Machine-learning estimates, not calculations

At the estimated HSE06 level, the Ta_Hf-Cu_i complex in monoclinic HfO2 in P21/c shows a binding energy (positive if they attract) (Ta_Hf(+1) + Cu_i(+2) → Ta_Hf–Cu_i(+3)) of -0.36 eV. At the ML-HSE06 level, Si on O's site next to interstitial C in theta-Al2O3 shows a pair binding energy (Si_O(-2) + C_i(-2) → Si_O–C_i(-4)) of -0.4 eV. At the ML-estimated HSE06 level, an indium atom occupying a zirconium site next to substitutional silicon on the zirconium sublattice in monoclinic ZrO2 shows a binding energy for all-neutral constituents of 0.76 eV. At the ML-estimated HSE06 level, the Ti-on-Si substitution adjacent to interstitial Co in 4H-SiC shows an energy gain upon Ti_Si(0) + Co_i(0) → Ti_Si–Co_i(0) of 0.83 eV.